## a-In-Zn-Sn-O (cation ratio In:Zn:Sn = 60:22:18)
ML-DFT (r2SCAN) results
remark: a learned potential made the glass
static dielectric constant: 16

## a-ZnAlInSnO$_{x}$ (Zn:Al:In:Sn = 59:20:15:6)
ML-DFT (r2SCAN) results
remark: a learned potential made the glass
static dielectric constant: 12

## a-Ge–Sb–Se–S (7 at.% Ge, 39 at.% Sb, 7 at.% Se and 47 at.% S)
ML-DFT (r2SCAN) results
remark: a learned potential made the glass
static dielectric constant: 19

## a-Ba–C–H (60 at.% Ba, 27 at.% C and 13 at.% H, 1.916 g/cc)
ML-DFT (r2SCAN) results
remark: a learned potential made the glass
static dielectric constant: 15

## amorphous In/Ga-doped ZnO (10 cation % In and 5 cation % Ga)
ML-DFT (r2SCAN) results
remark: a learned potential made the glass
static dielectric constant: 13

## a-Si$_{0.875}$C$_{0.125}$:H (4 at.% H, 2.420 g/cc)
ML-DFT (r2SCAN) results
remark: a learned potential made the glass
static dielectric constant: 18

## a-HfSiLaTaO$_{x}$ (Hf:Si:La:Ta = 45:26:23:6)
ML-DFT (r2SCAN) results
remark: a learned potential made the glass
static dielectric constant: 15

## amorphous La42W41Ti17 oxide
ML-DFT (r2SCAN) results
remark: a learned potential made the glass
static dielectric constant: 17

## amorphous Si62Fe21H7N10 at 2.366 g/cm³
ML-DFT (r2SCAN) results
remark: a learned potential made the glass
static dielectric constant: 17

## amorphous Zr28Ga28Co27Si17 oxide
ML-DFT (r2SCAN) results
remark: a learned potential made the glass
static dielectric constant: 13

## amorphous hafnium zinc oxide (Zn/(Hf+Zn) = 0.11)
ML-DFT (r2SCAN) results
remark: a learned potential made the glass
static dielectric constant: 19

## a-BLiAlO$_{x}$ (B:Li:Al = 53:41:6)
ML-DFT (r2SCAN) results
remark: a learned potential made the glass
static dielectric constant: 5.8

## a-As–Sb–P (16 at.% As, 14 at.% Sb and 70 at.% P)
ML-DFT (r2SCAN) results
remark: a learned potential made the glass
static dielectric constant: 17

## amorphous yttrium silicon oxide (Si/(Y+Si) = 0.21)
ML-DFT (r2SCAN) results
remark: a learned potential made the glass
static dielectric constant: 16

## a-SiTaYO$_{x}$ (Si:Ta:Y = 47:37:16)
ML-DFT (r2SCAN) results
remark: a learned potential made the glass
static dielectric constant: 10

## a-SiHfNbMgO$_{x}$ (Si:Hf:Nb:Mg = 70:14:8:8)
ML-DFT (r2SCAN) results
remark: a learned potential made the glass
static dielectric constant: 6.2

## a-SiPZrO$_{x}$ (Si:P:Zr = 66:24:10)
ML-DFT (r2SCAN) results
remark: a learned potential made the glass
static dielectric constant: 4.7

## amorphous S59Nb28Y13 oxide
ML-DFT (r2SCAN) results
remark: a learned potential made the glass
static dielectric constant: 10

## amorphous Si60Al40 oxynitride with 51% N
ML-DFT (r2SCAN) results
remark: a learned potential made the glass
static dielectric constant: 8

## a-Zr-La-O-N (cation ratio Zr:La = 90:10, N/(N+O) = 0.49)
ML-DFT (r2SCAN) results
remark: a learned potential made the glass
static dielectric constant: 29

## a-Zr-Y-Si-O-N (cation ratio Zr:Y:Si = 57:37:6, N/(N+O) = 0.5)
ML-DFT (r2SCAN) results
remark: a learned potential made the glass
static dielectric constant: 25

## amorphous hafnium scandium calcium oxide (Sc/(Hf+Sc+Ca) = 0.17, Ca/(Hf+Sc+Ca) = 0.07)
ML-DFT (r2SCAN) results
remark: a learned potential made the glass
static dielectric constant: 19

## a-SiCN (atomic ratio Si:C:N = 51:13:36, 2.466 g/cc)
ML-DFT (r2SCAN) results
remark: a learned potential made the glass
static dielectric constant: 10

## a-Si-Al-B-La-O-N (cation ratio Si:Al:B:La = 59:21:13:7, N/(N+O) = 0.41)
ML-DFT (r2SCAN) results
remark: a learned potential made the glass
static dielectric constant: 8

## a-LaAlMgO$_{x}$ (La:Al:Mg = 68:27:5)
ML-DFT (r2SCAN) results
remark: a learned potential made the glass
static dielectric constant: 21

## amorphous Ta52Fe48 oxide
ML-DFT (r2SCAN) results
remark: a learned potential made the glass
static dielectric constant: 18

## a-Ga–Ge–Te (28 at.% Ga, 21 at.% Ge and 51 at.% Te)
ML-DFT (r2SCAN) results
remark: a learned potential made the glass
static dielectric constant: 18

## amorphous Al57La43 oxynitride with 40% N
ML-DFT (r2SCAN) results
remark: a learned potential made the glass
static dielectric constant: 18

## a-LaTiAlO$_{x}$ (La:Ti:Al = 39:35:26)
ML-DFT (r2SCAN) results
remark: a learned potential made the glass
static dielectric constant: 20

## amorphous Ta78Y22 oxynitride with 66% N
ML-DFT (r2SCAN) results
remark: a learned potential made the glass
static dielectric constant: 25

## a-ZrZnSiO$_{x}$ (Zr:Zn:Si = 66:17:17)
ML-DFT (r2SCAN) results
remark: a learned potential made the glass
static dielectric constant: 18

## a-Al–Ge–Se–S (32 at.% Al, 14 at.% Ge, 28 at.% Se and 26 at.% S)
ML-DFT (r2SCAN) results
remark: a learned potential made the glass
static dielectric constant: 11